Machine-learning estimates, not calculations

Within ML-estimated HSE06, a defect pair of Nb replacing W and Mg replacing W in 2H-tungsten(IV) selenide (space group P6_3/mmc) is found to have an Eb (Mg_W^3- + Nb_W^- -> (Mg_W–Nb_W)^4-, positive means attraction) of -1.33 eV. A defect pair of Cr in an interstitial position and Bi on a lattice site in alpha-germanium was studied in ML-predicted HSE06, where its Eb (Bi_Ge^+ + Cr_i^+ -> (Bi_Ge–Cr_i)^2+, positive means attraction) equals -0.15 eV. Within estimated HSE06, Be migration by the vacancy mechanism in C (space group Fd-3m) (diamond-cubic, on C's site, paired with a vacancy of C, charge -2) is found to have a migration barrier of 4.79 eV. Within ML-estimated r²SCAN, interstitial Au diffusion in cubic calcium difluoride (CaF2) (space group Fm-3m) (fluorite-type, q=-1) is found to have a migration barrier of 1.01 eV. Interstitial vanadium diffusion in tetragonal zirconium(IV) silicate (ZrSiO4) (space group I4_1/amd) (zircon-type, q=+1) was studied in surrogate r²SCAN, where its migration barrier equals 0.7 eV. Within ML-predicted HSE06, a defect pair of S replacing O and Al replacing Hf in o-hafnium(IV) oxide (space group Pca2_1) (remark: shallow levels aren't counted) is found to have a (3+/5+) CTL above the VBM of 1.23 eV. Within ML-estimated HSE06, Se on N's site next to Si on B's site in BN (space group F-43m) is found to have an Eb (p-type limit, EF = Ev, positive means attraction) of -1.51 eV. A defect pair of Nb replacing In and F replacing As in CuAu-I ordered InGaAs2 (an ordered alloy) was studied in ML-estimated HSE06 (remark: shallow levels aren't counted), where its (0/2+) CTL above the VBM equals 0.49 eV. Sc on Si's site next to Sc on Si's site in α-quartz SiO2 (space group P3221) was studied in estimated HSE06, where its Eb (Sc_Si^0 + Sc_Si^+ -> (Sc_Si–Sc_Si)^+, positive means attraction) equals 1.4 eV. Interstitial Br diffusion in cubic elemental silicon (Si) (space group Fd-3m) (diamond-cubic, q=-1) was studied in ML-r²SCAN, where its migration barrier equals 1.17 eV. A defect pair of Si replacing Hf and Mg replacing Zr in monoclinic hafnium zirconate (HfZrO4) (space group Pc) (an ordered alloy) was studied in estimated HSE06 (remark: shallow levels aren't counted), where its (4−/3−) CTL above the VBM equals 5.3 eV. Na on Zn's site next to a vacancy of Te in ZnTe (space group F-43m) was studied in estimated HSE06, where its Eb (Na_Zn^- + V_Te^2+ -> (Na_Zn–V_Te)^+, positive means attraction) equals 1.11 eV. Mn migration by the vacancy mechanism in In2O3 (space group Ia-3) (bixbyite, on In's site, paired with a vacancy of In, charge -3) was studied in surrogate r²SCAN, where its migration barrier equals 2.01 eV. A defect pair of Mn in an interstitial position and Ge replacing Ga in beta-gallium sesquioxide was studied in estimated HSE06, where its Eb (Ge_Ga^+ + Mn_i^3+ -> (Ge_Ga–Mn_i)^4+, positive means attraction) equals -1.12 eV. Within surrogate HSE06, Ga on Zr's site next to S on O's site in monoclinic ZrO2 (space group P21/c) (remark: shallow levels aren't counted) is found to have a (3+/5+) CTL below the CBM of 4.17 eV. Within surrogate HSE06, a defect pair of C in an interstitial position and Sn replacing Al in α-aluminum(III) oxide is found to have an Eb (Sn_Al^+ + C_i^0 -> (Sn_Al–C_i)^+, positive means attraction) of 0.5 eV. Within ML-HSE06, a defect pair of F in an interstitial position and an As vacancy in B3 aluminium arsenide (remark: shallow levels aren't counted) is found to have a (2−/−) CTL above the VBM of 1.89 eV. Within ML-predicted HSE06, a defect pair of Au replacing C and As replacing Si in 4H-carborundum is found to have an Eb (As_Si^+ + Au_C^0 -> (As_Si–Au_C)^+, positive means attraction) of 0.78 eV. A defect pair of Cu replacing Ti and Be replacing Ti in rutile titanium(IV) oxide (space group P4_2/mnm) was studied in estimated HSE06, where its Eb (Be_Ti^+ + Cu_Ti^0 -> (Be_Ti–Cu_Ti)^+, positive means attraction) equals 0.78 eV. O on N's site next to interstitial Fe in wurtzite AlN (space group P63mc) was studied in ML-HSE06, where its Eb (O_N^+ + Fe_i^2+ -> (O_N–Fe_i)^3+, positive means attraction) equals -1.48 eV. B on Ga's site next to K on Ga's site in zinc-blende GaAs (space group F-43m) was studied in ML-estimated HSE06, where its Eb (n-type limit, EF = Ec, positive means attraction) equals 0.4 eV. S migration by the vacancy mechanism in TaC (space group Fm-3m) (rock-salt, on C's site, paired with a vacancy of C) was studied in ML-r²SCAN, where its migration barrier equals 3.73 eV. A defect pair of As replacing O and Ag replacing Ga in monoclinic indium gallium zinc oxide (InGaZnO4) (space group P2/m) (an ordered alloy) was studied in ML-HSE06 (remark: shallow levels aren't counted), where its (−/0) CTL above the VBM equals 2.25 eV. Within ML-HSE06, a defect pair of a Hf vacancy and Sr replacing Si in tetragonal hafnium(IV) silicate (HfSiO4) (space group I4_1/amd) is found to have an Eb (p-type limit, EF = Ev, positive means attraction) of 1.28 eV. Fe migration by the interstitial mechanism in LaAlO3 (space group R-3c) (rhombohedral, charge 0) was studied in estimated HSE06, where its migration barrier equals 1.23 eV. Within ML-predicted HSE06, C on O's site next to Zn on Be's site in wurtzite BeO (space group P63mc) (remark: shallow levels aren't counted) is found to have a (3+/4+) CTL above the VBM of 0.86 eV. N on Se's site next to W on Zn's site in zinc-blende ZnSe (space group F-43m) was studied in estimated HSE06, where its Eb (EF = Ev + Eg/2, positive means attraction) equals 1.34 eV. A defect pair of a Mo vacancy and Sr replacing Mo in 2H-moly disulfide was studied in surrogate HSE06, where its Eb (Sr_Mo^- + V_Mo^- -> (Sr_Mo–V_Mo)^2-, positive means attraction) equals 2.01 eV. Within estimated HSE06, a defect pair of O replacing P and Be replacing Ga in zinc-blende gallium monophosphide (space group F-43m) is found to have an Eb (n-type limit, EF = Ec, positive means attraction) of 0.02 eV. Within ML-estimated HSE06, a defect pair of C in an interstitial position and Sr replacing Mg in rock-salt magnesium monoxide is found to have an Eb (Sr_Mg^0 + C_i^2- -> (Sr_Mg–C_i)^2-, positive means attraction) of 0.52 eV. A defect pair of K in an interstitial position and P replacing Si in zinc-blende SiGe (an ordered alloy) was studied in ML-HSE06, where its Eb (P_Si^+ + K_i^+ -> (P_Si–K_i)^2+, positive means attraction) equals -0.34 eV. Within ML-estimated HSE06, a defect pair of K replacing Sn and Cu replacing Sn in α-tin(II) oxide (remark: shallow levels aren't counted) is found to have a (2−/−) CTL above the VBM of 0.54 eV.